Rough figures, taken from calculations and perturbed at random

We ran approximate HSE06 on Hf substituting for Zr in the first coordination shell of the Mg_Zr substitutional defect in monoclinic ZrO2 and found that its E_B (neutral) is -0.05 eV. We ran approximate HSE06 on an In_Ga substitution beside a C_N substitution in hexagonal GaN and found that its energy gain upon C_N(0) + In_Ga(0) → C_N–In_Ga(0) is 0.01 eV. When an Al atom occupying a Ge site paired with a F_i interstitial in diamond-cubic Ge is calculated with approximate HSE06, the fixed-charge binding energy for Al_Ge(-1) + F_i(-1) → Al_Ge–F_i(-2) is 0.28 eV.